Task: estimate the ML-r²SCAN result for a neutral boron monovacancy in B$_{17}$O$_{21}$N$_3$ (P1) (B-rich).
Answer: formation energy E$_f$ 7.78 eV

Q: What does ML-r²SCAN give for a neutral nitrogen monovacancy in YVN$_2$ (R$\bar{3}$m) (N-rich)?
A: The formation energy E$_f$ is 2.73 eV.